Estimates, from a fitted model

For each compound: ML-estimated static dielectric constant; ML-estimated bulk modulus [GPa]; ML-estimated coefficient of thermal expansion [10⁻⁶ K⁻¹]; ML-estimated highest Raman-active frequency [wavenumbers]; ML-estimated melting point [K]
Mn<sub>2</sub>C<sub>2</sub>PbO<sub>6</sub> | 14 84 14.1 1397 1300
NaMn2PH2O8 | 9 64 14.9 2050 990
Er0.97Ca0.03MnO3 | 17 176 8.7 652 2100
B0.9C0.1 | 9 224 4.8 1515 2400
Tm<sub>0.1</sub>Dy<sub>0.9</sub>CrWO<sub>6</sub> | 19 164 7.1 864 2000
Bi<sub>0.8</sub>Ce<sub>0.2</sub>NbCu<sub>0.007</sub>V<sub>0.006</sub>O<sub>4.022</sub> | 63 100 7.3 901 1500
Br<sub>6</sub>ErNa<sub>3</sub>O<sub>18</sub> | 7.2 27.4 38.6 848 640
Ca<sub>2</sub>BaSi<sub>2</sub>O<sub>7</sub> | 11 92 11.1 1010 1900
ZrBr<sub>3.22</sub>Cl<sub>0.01</sub> | 8 15.1 28.8 271 810
Ba<sub>0.5</sub>Sr<sub>1.5</sub>CuGe<sub>2</sub>O<sub>7</sub> | 9 82 8.7 897 1700
Sr<sub>3</sub>GdHBr<sub>6</sub>O<sub>19</sub> | 7.7 38.1 28.4 1087 850
Cd<sub>2</sub>Si<sub>3</sub>O<sub>8</sub> | 9 163 6.6 964 1500
Ca<sub>2</sub>CoGe<sub>2</sub>O<sub>7</sub> | 12 94 9.8 848 1600
Nd<sub>2</sub>Ti<sub>2</sub>GeO<sub>9</sub> [No. 12] | 28 151 8.4 847 1800
SrCa<sub>3</sub>Sc<sub>2</sub>Sb<sub>2</sub>O<sub>12</sub> [No. 1] | 18 155 9.0 756 2200
DyHfTaO<sub>6</sub> | 23 170 6.9 855 2400
Ni<sub>0.0465</sub>Fe<sub>0.8835</sub>O | 22 164 12.1 508 1600
Na2TiO3 | 11 65 17.9 766 1300
CsLi<sub>2</sub>Cl<sub>3</sub>O<sub>9</sub> [No. 14] | 5.2 19.2 46.0 1044 520
Ba2HoTaO6 | 34 156 7.0 816 2900
Lu<sub>0.88</sub>Ce<sub>0.12</sub>Ba<sub>2</sub>Li<sub>4</sub>O<sub>8</sub> | 13 80 18.6 746 1500
Sm2Ge2O7 | 12 139 6.7 862 1800
MgPtF<sub>6</sub> | 4.7 31.5 19.0 630 950
Rb<sub>3</sub>Lu(VO<sub>4</sub>)<sub>2</sub> | 10 48.2 19.3 935 1600
CuZnSe<sub>2</sub>O<sub>8</sub> | 7.6 55 11.2 963 950
MnBeGeHO<sub>5</sub> | 9 100 8.1 2019 1300
GdB<sub>2</sub>Ag<sub>7</sub>Pb<sub>2</sub>O<sub>10</sub> | 17 73 15.6 1071 1100
CsH<sub>2</sub>InO<sub>8</sub>Sb<sub>2</sub> [No. 14] | 10 51 15.0 1795 1200
SrTe2PbO6 | 14 38.0 17.6 725 1200
Sr0.17Ca0.83RuO3 | 20 186 10.2 669 1800
Lu<sub>0.6</sub>Er<sub>0.4</sub>VO<sub>4</sub> | 11 141 4.6 907 2000
PbTi<sub>0.46</sub>Hf<sub>0.54</sub>O<sub>3</sub> [No. 99] | 330 98 6.3 753 1500